Estimates, from a fitted model

# ML-estimated heat of formation [eV/atom]; ML-estimated volume per atom [Å^3]
PrAgF₄ is -3.25 14.9
AsAu4 is 0.08 17.9
BaAl0.2Ni4.8 is -0.09 15.3
LaGa2ClO4 is -2.68 14.8
Sr₃CaPtO₆ is -2.59 14.2
BaEuN₂ is -1.00 19.5
Mg₂GeH₂O₅ is -2.22 10.5
TiP₂ is -0.88 14.4
Sr₀.₉Ca₀.₁N₆ is 0.02 14.6
Cs4YPd2Br15 is -1.37 35
Cr₀.₉₈Fe₀.₀₂O₁.₃₃ is -2.32 9.9
Ce₂CrN₃ is -1.56 13.5
FeLiO₁₄S₃Zn₃ is -1.76 11.9
DyZn₂ is -0.44 20
Na₃Lu₂AlO₂F₈ is -3.67 12.4
Te2N2O is 0.17 19.8